# ML estimates for materials that may not exist (not calculations)

crystal & symmetry & theory & energy offset between the first and second valence bands [eV] \\
\hline
Rb₃TlAc₂Se₆ & C2/m & ML-r2SCAN & 0.006 \\
ordered Sr₀.₅Ca₀.₅Te & C2/m & ML-r2SCAN+rVV10 & 0.002 \\
RbPdF₃ & Ibam & ML-r2SCAN+rVV10 & 0.233 \\
strontium metavanadate & C2/m & ML-r2SCAN+rVV10 & 0.083 \\